Machine-learning estimates, not calculations

Within ML-estimated HSE06, Ta on Hf's site next to interstitial Ni in polar orthorhombic HfO2 (Pca21) (remark: shallow levels aren't counted) is found to have a E(-3/-4) − E_VBM of 5.5 eV.